Machine-learning estimates, not calculations

We ran ML-predicted DFT-HSE06 on B on Si's site next to interstitial N in α-quartz SiO2 [P3221] (remark: shallow levels aren't counted) and found that its (0/-1) charge transition level above the VBM is 4.79 eV.
When diffusion of interstitial phosphorus in corundum aluminum(III) oxide (q=+1) is calculated with ML-predicted DFT-r2SCAN, the migration barrier is 1.89 eV.
When the chromium–iron complex (Crᵢ–Feᵢ) in wurtzite aluminium nitride is calculated with ML-DFT-HSE06, the complex binding energy (isolated defects minus complex) for neutral defects is 0.84 eV.
When the titanium–copper complex (Ti_Zr–Cuᵢ) in baddeleyite (zirconium(IV) oxide) is calculated with ML-estimated DFT-HSE06, the complex binding energy (isolated defects minus complex) for Ti_Zr (q = 0) + Cuᵢ (q = +2) ⇌ (Ti_Zr–Cuᵢ) (q = +2) is 0.38 eV.